Machine-learning estimates for possibly hypothetical materials.

ML-r2SCAN+rVV10 shifted to the HSE06 gap run on AlCu3Te3Se4Br4 (Fm-3m) finished: direct absorption at 589 nm = 8 per μm
ML-r2SCAN shifted to the HSE06 gap run on Rb2SeCl4 (I4/mmm) finished: direct absorption at 589 nm = 0 per μm
ML-r2SCAN+rVV10 shifted to the HSE06 gap run on MnHg2Se2I2 (C2/m) finished: direct absorption at 589 nm = 0 per μm
ML-r2SCAN shifted to the HSE06 gap run on AgCuScF6 (P21/c) finished: direct absorption at 589 nm = 0 per μm
ML-r2SCAN shifted to the HSE06 gap run on Tl2Rb6Sb2TeF20 (R3) finished: direct absorption at 589 nm = 0 per μm
ML-r2SCAN+rVV10 shifted to the HSE06 gap run on MgK2GeTe4 (I-42m) finished: direct absorption at 589 nm = 1 per μm
ML-r2SCAN shifted to the HSE06 gap run on Sn2Ba3 (P43212) finished: direct absorption at 589 nm = 65 per μm
ML-r2SCAN+U+rVV10 shifted to the HSE06 gap run on SrRb2Cl5 (I4mm) finished: direct absorption at 589 nm = 0 per μm
ML-r2SCAN+U shifted to the HSE06 gap run on MnZn2Tl3F9 (P-3m1) finished: direct absorption at 589 nm = 0 per μm
ML-r2SCAN+U shifted to the HSE06 gap run on TiZnCuO4 (Imma) finished: direct absorption at 589 nm = 0 per μm
ML-r2SCAN shifted to the HSE06 gap run on Ga3Na3CsH15 (P321) finished: direct absorption at 589 nm = 0 per μm
ML-r2SCAN shifted to the HSE06 gap run on AmAl2GdO6 (Imm2) finished: direct absorption at 589 nm = 0 per μm
ML-r2SCAN+rVV10 shifted to the HSE06 gap run on Cs2Cd2Te3 (P41212) finished: direct absorption at 589 nm = 0 per μm
ML-r2SCAN+U+rVV10 shifted to the HSE06 gap run on V2WCl12 (C2/m) finished: direct absorption at 589 nm = 0 per μm
ML-r2SCAN shifted to the HSE06 gap with spin–orbit coupling run on GaTl3S4 (C2) finished: direct absorption at 589 nm = 5 per μm
ML-r2SCAN shifted to the HSE06 gap run on ordered Mg0.5Cd0.5S (R3m) finished: direct absorption at 589 nm = 0 per μm
ML-r2SCAN shifted to the HSE06 gap run on BaAgSF (P4/nmm) finished: direct absorption at 589 nm = 0 per μm
ML-r2SCAN shifted to the HSE06 gap run on Ti5Ca6OS15 (C2221) finished: direct absorption at 589 nm = 10 per μm
ML-r2SCAN shifted to the HSE06 gap run on DyC6N9 (Cmcm) finished: direct absorption at 589 nm = 0 per μm
ML-r2SCAN+rVV10 shifted to the HSE06 gap run on BaSr2Sc3In3Te12 (P2/m) finished: direct absorption at 589 nm = 6 per μm
ML-r2SCAN shifted to the HSE06 gap run on Rb7Si2O10N (R3) finished: direct absorption at 589 nm = 0 per μm
ML-r2SCAN+rVV10 shifted to the HSE06 gap run on C5H4Cl2Br2O (Pna21) finished: direct absorption at 589 nm = 0 per μm
ML-r2SCAN+rVV10 shifted to the HSE06 gap run on AsBr3F6 (P-1) finished: direct absorption at 589 nm = 0 per μm
ML-r2SCAN shifted to the HSE06 gap run on Ba3Ga2(HSbO3)6 (R-3) finished: direct absorption at 589 nm = 0 per μm